According to ML-r²SCAN, Sr2Ni4SiSb3 (P-4m2) has an interband ε_2 at 0.5 eV of 57.
According to ML-r²SCAN, Cd9Mn3Cr2P7 (P-6, No. 174) has an interband ε_2 at 0.5 eV of 16.9.
At the ML-r²SCAN level, Au7Pd4Sn21Ag7Y8 (P-3m1, No. 164) shows an interband ε_2 at 0.5 eV of 77.
At the ML-r²SCAN level, Co3PdHf4 (P4/mmm, No. 123) shows an interband ε_2 at 0.5 eV of 55.
At the ML-r²SCAN level, PtSnHf2 (P2, No. 3) shows an interband ε_2 at 0.5 eV of 50.
According to ML-r²SCAN, GaZnInTi (Pmmm, No. 47) has an interband ε_2 at 0.5 eV of 13.7.
At the ML-r²SCAN level, Pd11Co3In3La6 (P4/mmm, No. 123) shows an interband ε_2 at 0.5 eV of 64.
At the ML-r²SCAN level, CaSrAu4 (I-4m2) shows an interband ε_2 at 0.5 eV of 33.4.
At the ML-r²SCAN level, Ir4TaLa2Ge3 (P-4m2, No. 115) shows an interband ε_2 at 0.5 eV of 45.1.
At the ML-r²SCAN level, MgIn3Au4 (C2/c) shows an interband ε_2 at 0.5 eV of 124.
According to ML-r²SCAN, Ga2In5 (P-1, No. 2) has an interband ε_2 at 0.5 eV of 158.
According to ML-r²SCAN, Ir2Zr3P (P4/mmm, No. 123) has an interband ε_2 at 0.5 eV of 58.
According to ML-r²SCAN, Ti6N5 (C2/m, No. 12) has an interband ε_2 at 0.5 eV of 76.
According to ML-r²SCAN, Ga2AuGd (Cmmm, No. 65) has an interband ε_2 at 0.5 eV of 44.8.
According to ML-r²SCAN, Zn3RhSc2Ge4 (P-4m2, No. 115) has an interband ε_2 at 0.5 eV of 64.
According to ML-r²SCAN, CoSc2Se (P4/mmm, No. 123) has an interband ε_2 at 0.5 eV of 16.4.
According to ML-r²SCAN, Au2Co2Ga4In4Ca3 (C2/m, No. 12) has an interband ε_2 at 0.5 eV of 58.
At the ML-r²SCAN level, PtBa2Co (Amm2) shows an interband ε_2 at 0.5 eV of 21.4.
According to ML-r²SCAN, Hf4AlC2 (Cmcm) has an interband ε_2 at 0.5 eV of 34.7.
According to ML-r²SCAN, V4CoLa (Cmcm, No. 63) has an interband ε_2 at 0.5 eV of 80.
At the ML-r²SCAN+rVV10 level, Mn5RhMg2 (Cmcm, No. 63) shows an interband ε_2 at 0.5 eV of 60.
According to ML-r²SCAN, CuZrMg2 (P4/mmm, No. 123) has an interband ε_2 at 0.5 eV of 52.
At the ML-r²SCAN+rVV10 level, BiGa2As (P-4m2, No. 115) shows an interband ε_2 at 0.5 eV of 4.25.
At the ML-r²SCAN level, Fe4Y2GeSi3 (P-4m2, No. 115) shows an interband ε_2 at 0.5 eV of 55.